Sb3Ge in #115, neutral vacant Ge site (Vac(Ge)), Ge-rich
functional: ML-r²SCAN
formation energy without structural relaxation: 1.10 eV

CoPd3Mn4 in #11, neutral vacant Co site (Vac(Co)), Co-rich
functional: ML-r²SCAN
formation energy without structural relaxation: 1.15 eV

Cs2RbBr in P4/mmm, neutral Cs vacancy, Cs-rich
functional: ML-r2SCAN+rVV10
formation energy without structural relaxation: 1.13 eV

ZnInAlO4 in R3m, neutral Zn vacancy, Zn-rich
functional: ML-r²SCAN
formation energy without structural relaxation: 7.4 eV